Machine-learning estimates, not calculations

* TiAl(101)/B-terminated W2B(001) (CuAl2 structure) interface: ML-r2SCAN+rVV10 (remark: this method has passed no lab check, and failed one on pairs that react) interfacial work of separation 4.37 J/m^2
* P63mc MgTe(10-10) on Pnnm FeSe2(010): ML-r2SCAN+rVV10 interfacial work of separation 0.68 J/m^2
* film of MgB9N(0001) (R-3m) on Ga2AsP(100) (P-4m2) [zincblende (110)]: ML-r2SCAN+rVV10 interfacial work of separation 1.56 J/m^2
* film of Nb2C(100) (Pnma) on Ca3SnO(100) (Pm-3m): ML-r2SCAN+rVV10 (remark: this method failed a lab check: work of separation) interfacial work of separation 1.71 J/m^2
* film of ScRh3(110) (Pm-3m) on Ca2GeO4(010) (Pnma): ML-r2SCAN+rVV10 (remark: this method failed a lab check: work of separation) interfacial work of separation 1.62 J/m^2
* film of VRh3(100) (Pm-3m) on Hf5Te4(110) (I4/m): ML-r2SCAN+rVV10 interfacial work of separation 2.61 J/m^2
* P-31m Ta2N(0001) on P63/mmc Ti3AlC2(0001): ML-r2SCAN+rVV10 interfacial work of separation 6.08 J/m^2
* film of V3Si(100) (Pm-3n) on PbTe(100) (Fm-3m): ML-r2SCAN+rVV10 (remark: this method failed a lab check: work of separation) interfacial work of separation 2.13 J/m^2